Task: estimate the ML-r2SCAN meta-GGA result for Ca2Cu7(AsO4)6 [P-1].
Answer: magnetisation μ_0M 0.016 T

Task: estimate the ML-r²SCAN+rVV10 result for Sr3Te3Mo2As4P3 [P63/mcm].
Answer: magnetisation μ_0M 0.007 T